Neural-network predictions (not first-principles results).

cadmium dibromide (R-3m) was studied in ML-r²SCAN+rVV10 (remark: without LO-TO splitting), where its highest optical phonon frequency at Γ equals 172 cm-1.
Ni3HgO4 (Pmn21) was studied in ML-r2SCAN meta-GGA (remark: without LO-TO splitting), where its highest optical phonon frequency at Γ equals 583 cm-1.
Tl2NaScI6 (P-3m1) was studied in ML-r²SCAN+rVV10 (remark: without LO-TO splitting), where its highest optical phonon frequency at Γ equals 232 cm-1.
K2NaCeV2TeO10 (P-1) was studied in ML-r2SCAN meta-GGA (remark: without LO-TO splitting), where its highest optical phonon frequency at Γ equals 904 cm-1.
Ba4LaSn2O2F15 (P21) was studied in ML-r2SCAN meta-GGA (remark: without LO-TO splitting), where its highest optical phonon frequency at Γ equals 709 cm-1.
BaCaMgAl2O6 (C2/m) was studied in ML-r2SCAN meta-GGA (remark: without LO-TO splitting), where its highest optical phonon frequency at Γ equals 856 cm-1.
PdCl2 (P21/c) was studied in ML-r²SCAN+rVV10 (remark: without LO-TO splitting), where its highest optical phonon frequency at Γ equals 340 cm-1.
Ba2FeCoF10 (P21) was studied in ML-r²SCAN+U (remark: without LO-TO splitting), where its highest optical phonon frequency at Γ equals 597 cm-1.